compound & space group & functional & Drude plasma energy ħΩ_p [eV] \\
\hline
In$_3$IrTi$_4$ & #123 & ML-r2SCAN & 2.82 \\